Estimated by a model fitted to DFT

Within estimated r²SCAN+rVV10, a W(100) [Pm-3n]/tetragonal FePt(100) stack is found to have an ideal work of separation (W_sep) of 5.56 J/m^2.